Surrogate-model predictions

## rutile (TiO2), complex of the Ti vacancy and one Cl atom in place of a host O atom at nearest-neighbour separation
surrogate HSE06 results
binding energy, neutral complex from neutral partners: 3.27 eV

## monoclinic ZrO2, Ge_Zr-Fe_i complex
ML-estimated HSE06 results
stabilization energy of the pair in Ge_Zr(0) + Fe_i(+3) → Ge_Zr–Fe_i(+3): 0.76 eV